Output of a DFT surrogate

Fm-3m Ca(111) on P21/m MoTe2(001) by ML-r²SCAN+rVV10 (remark: this method failed a lab check) -> work of separation W_sep 1.44 J m-2